According to ML-r2SCAN meta-GGA, Ir2TaAu in I4/mmm has a speed of sound (longitudinal) of 4.60 km/s.

At the ML-r2SCAN meta-GGA level, Na9Fe3Te4S6 in P4mm shows a speed of sound (longitudinal) of 3.65 km/s.

At the ML-r2SCAN meta-GGA level, the La-Y-Mg-Zn compound La2Y3Mg5Zn5 in P-43m shows a speed of sound (longitudinal) of 4.40 km/s.

At the ML-r2SCAN meta-GGA level, Sr2Sn3Ge2 in C2/m shows a speed of sound (longitudinal) of 3.56 km/s.

According to ML-r2SCAN meta-GGA, the Ta-Pt-W compound TaPt3W in Cccm has a speed of sound (longitudinal) of 4.77 km/s.

According to ML-r2SCAN meta-GGA, the Nd-W-Ga compound Nd8WGa3 in P63mc has a speed of sound (longitudinal) of 3.20 km/s.

At the ML-r2SCAN meta-GGA level, Ca3Si3Pd2Pt4 in R-3m shows a speed of sound (longitudinal) of 4.45 km/s.

According to ML-r2SCAN+rVV10, Ta3Al6Cu3Se10 (tantalum aluminum copper selenide) in P3m1 has a speed of sound (longitudinal) of 3.79 km/s.

According to ML-r2SCAN meta-GGA, HfTa2Zn in Fm-3m has a speed of sound (longitudinal) of 3.92 km/s.

According to ML-r2SCAN meta-GGA, the Zr-Ti-Ir compound ZrTiIr in P4/nmm has a speed of sound (longitudinal) of 4.94 km/s.

According to ML-r2SCAN meta-GGA, La2Pd3MgAs4 (lanthanum palladium magnesium arsenide) in P-4m2 has a speed of sound (longitudinal) of 4.26 km/s.

According to ML-r2SCAN meta-GGA, BaSc4Mg5 in P4/mmm has a speed of sound (longitudinal) of 5.04 km/s.

At the ML-r2SCAN meta-GGA level, HfTiCu2Ge4 (hafnium titanium copper germanide) in P4mm shows a speed of sound (longitudinal) of 5.19 km/s.

According to ML-r2SCAN+rVV10, Pb2AgBr5 (lead silver bromide) in P21/c has a speed of sound (longitudinal) of 2.62 km/s.

According to ML-r2SCAN meta-GGA, the Sc-Ir-In-Ga compound Sc2Ir2InGa in P-6m2 has a speed of sound (longitudinal) of 4.27 km/s.

According to ML-r2SCAN+rVV10, C8H2Fe2O6 in Cmm2 has a speed of sound (longitudinal) of 4.08 km/s.

According to ML-r2SCAN+rVV10, C10H14ClMnSe5O5 in P-1 has a speed of sound (longitudinal) of 3.02 km/s.

At the ML-r2SCAN+rVV10 level, SiMo5Ir2Br10O6 in I4mm shows a speed of sound (longitudinal) of 3.01 km/s.

At the ML-r2SCAN meta-GGA level, the Zr-Fe-Ru compound Zr4FeRu in P63/m shows a speed of sound (longitudinal) of 4.72 km/s.

According to ML-r2SCAN meta-GGA, C15 Laves phase CeRh2 has a speed of sound (longitudinal) of 4.57 km/s.

At the ML-r2SCAN meta-GGA level, the Ca-Cu-In compound CaCuIn in C2/m shows a speed of sound (longitudinal) of 3.87 km/s.

According to ML-r2SCAN meta-GGA, the Ni-Mn-Tl compound Ni6MnTl in Cmcm has a speed of sound (longitudinal) of 4.96 km/s.

At the ML-r2SCAN+U level, MgFe3Cr8O16 (magnesium iron chromium oxide) in P-4m2 shows a speed of sound (longitudinal) of 7.66 km/s.

At the ML-r2SCAN+U level, Cu2ScCrO4 in P-3m1 shows a speed of sound (longitudinal) of 6.83 km/s.